Subject: OsB₃ ML-estimated enthalpy of formation from the elements
Hi, the value is -0.24 eV/atom.
Subject: CaP₆ ML-estimated enthalpy of formation from the elements
Hi, the value is -0.49 eV/atom.
Subject: Ba3H8C4S11 ML-estimated enthalpy of formation from the elements
Hi, the value is -0.64 eV/atom.
Subject: CaSe₂F₆ ML-estimated enthalpy of formation from the elements
Hi, the value is -2.31 eV/atom.
Subject: V₃Ni ML-estimated enthalpy of formation from the elements
Hi, the value is -0.13 eV/atom.
Subject: YbFe3In9 ML-estimated enthalpy of formation from the elements
Hi, the value is -0.16 eV/atom.
Subject: Cu₃Pt₄O₇ ML-estimated enthalpy of formation from the elements
Hi, the value is -0.54 eV/atom.
Subject: Bi₂Se₁.₉₇Te₁.₀₃ ML-estimated enthalpy of formation from the elements
Hi, the value is -0.25 eV/atom.
Subject: InClO ML-estimated enthalpy of formation from the elements
Hi, the value is -1.69 eV/atom.
Subject: LaNdSnO₅ ML-estimated enthalpy of formation from the elements
Hi, the value is -3.16 eV/atom.
Subject: KTlCl2 ML-estimated enthalpy of formation from the elements
Hi, the value is -1.59 eV/atom.
Subject: Ce2MnO3 ML-estimated enthalpy of formation from the elements
Hi, the value is -3.11 eV/atom.
Subject: aluminum monoiodide ML-estimated enthalpy of formation from the elements
Hi, the value is -0.53 eV/atom.